Rough figures, taken from calculations and perturbed at random

Calculations on the complex formed by Zn substituting for Ga and the F interstitial ($\mathrm{Zn_{Ga}}$–$\mathrm{F_{i}}$) in GaN (gallium(III) nitride) with approximate hybrid DFT (HSE06) (remark: Zn_Ga–F_i(+1) can rearrange into a lower defect; Zn_Ga–F_i can rearrange into a lower defect) yield a (+/0) level relative to the valence band maximum of 0.08 eV.
Calculations on the complex formed by C substituting for O and Sr substituting for Hf ($\mathrm{C_{O}}$–$\mathrm{Sr_{Hf}}$) in ferroelectric orthorhombic hafnia with approximate hybrid DFT (HSE06) yield a (-/2-) level relative to the valence band maximum of 3.85 eV.
Calculations on P on C's site next to interstitial C in 4H-SiC (space group P63mc) with approximate hybrid DFT (HSE06) (remark: P_C–C_i(0) is lower with its parts further apart) yield a (+/0) level relative to the valence band maximum of 2.23 eV.
Calculations on the complex formed by As substituting for Si and C substituting for O ($\mathrm{As_{Si}}$–$\mathrm{C_{O}}$) in α-quartz silicon dioxide with approximate hybrid DFT (HSE06) (remark: As_Si–C_O(-3) has rearranged away from the named sites; the host may rearrange around As_Si–C_O(-3); As_Si–C_O(-3) may not be converged; As_Si–C_O can rearrange into a lower defect) yield a (-/3-) level relative to the valence band maximum of 6.68 eV.
With approximate hybrid DFT (HSE06), we obtain for Cl on S's site next to interstitial H in 2H-MoS2 (space group P63/mmc) a (2+/0) level relative to the valence band maximum of 0.47 eV.
Calculations on the complex formed by C substituting for Si and P substituting for Ge ($\mathrm{C_{Si}}$–$\mathrm{P_{Ge}}$) in zinc blende Si$_{0.5}$Ge$_{0.5}$ (space group F$\bar{4}$3m) (ordered alloy phase) with approximate hybrid DFT (HSE06) (remark: C_Si–P_Ge(+1) can rearrange into a lower defect; C_Si–P_Ge(0) can rearrange into a lower defect) yield a (+/0) level relative to the valence band maximum of 0.62 eV.
With approximate hybrid DFT (HSE06), we obtain for the complex formed by La substituting for Hf and La substituting for Hf ($\mathrm{La_{Hf}}$–$\mathrm{La_{Hf}}$) in hafnon (hafnium orthosilicate) a (0/-) level relative to the valence band maximum of 0.17 eV.
Calculations on C on Al's site next to C on Al's site in α-Al2O3 (space group R-3c) with approximate hybrid DFT (HSE06) (remark: C_Al–C_Al(-4) may not be converged; C_Al–C_Al(-6) may not be converged) yield a (4-/6-) level relative to the valence band maximum of 6.8 eV.
Calculations on C on N's site next to a vacancy of Al in wurtzite AlN (space group P63mc) with approximate hybrid DFT (HSE06) (remark: C_N–v_Al(-4) may not be converged; C_N–v_Al can rearrange into a lower defect) yield a (3-/4-) level relative to the valence band maximum of 4.8 eV.
With approximate hybrid DFT (HSE06), we obtain for Zn substituting for In ($\mathrm{Zn_{In}}$) in bixbyite indium(III) oxide (remark: the host may rearrange around Zn_In(+1)) a (+/0) level relative to the valence band maximum of 0.99 eV.
With approximate hybrid DFT (HSE06), we obtain for the complex formed by a B-on-N antisite and a N-on-B antisite ($\mathrm{B_{N}}$–$\mathrm{N_{B}}$) in h-boron nitride (space group P6$_{3}$/mmc) a (0/2-) level relative to the valence band maximum of 3.27 eV.
With approximate hybrid DFT (HSE06), we obtain for the complex formed by Ge substituting for Zr and Sc substituting for Zr ($\mathrm{Ge_{Zr}}$–$\mathrm{Sc_{Zr}}$) in monoclinic zirconium dioxide (space group P2$_{1}$/c) (remark: the host may rearrange around Ge_Zr–Sc_Zr(+1)) a (+/0) level relative to the valence band maximum of 0.42 eV.
With approximate hybrid DFT (HSE06), we obtain for Sc on Hf's site in HfZrO4 (space group Pc) (an ordered alloy) (remark: the host may rearrange around Sc_Hf(+1)) a (+/0) level relative to the valence band maximum of 0.44 eV.
Calculations on Fe on Ga's site next to S on O's site in beta-Ga2O3 (space group C2/m) with approximate hybrid DFT (HSE06) yield a (2+/0) level relative to the valence band maximum of 1.56 eV.
Calculations on the complex formed by Hf substituting for Si and Hf substituting for Si ($\mathrm{Hf_{Si}}$–$\mathrm{Hf_{Si}}$) in β-silicon nitride (space group P6$_{3}$/m) with approximate hybrid DFT (HSE06) yield a (0/-) level relative to the valence band maximum of 3.82 eV.
Calculations on the complex formed by Zn substituting for Ga and a Ga monovacancy ($\mathrm{Zn_{Ga}}$–$\mathrm{V_{Ga}}$) in GaAs (gallium(III) arsenide) with approximate hybrid DFT (HSE06) (remark: Zn_Ga–v_Ga can rearrange into a lower defect) yield a (3-/4-) level relative to the valence band maximum of 1.25 eV.
With approximate hybrid DFT (HSE06), we obtain for Cl on S's site next to a vacancy of S in zinc-blende ZnS (space group F-43m) (remark: the host may rearrange around Cl_S–v_S(0)) a (+/0) level relative to the valence band maximum of 2.41 eV.
With approximate hybrid DFT (HSE06), we obtain for the complex formed by a Pt substitutional and a Te substitutional ($\mathrm{Pt_{Si}}$–$\mathrm{Te_{Si}}$) in Si (silicon) a (+/0) level relative to the valence band maximum of 1.09 eV.